Machine-learning estimates, not calculations

monoclinic HfO2 (P21/c), Fe–Mg defect pair (Fe_i–Mg_Hf) | ML-estimated DFT-HSE06 (remark: shallow levels aren't counted) | charge-state transition level (2-/1-) referenced to the VBM: 4.29 eV
monoclinic ZrO2 (P21/c), interstitial Co next to interstitial Co | ML-DFT-HSE06 (remark: shallow levels aren't counted) | charge-state transition level (4+/5+) referenced to the VBM: 0.76 eV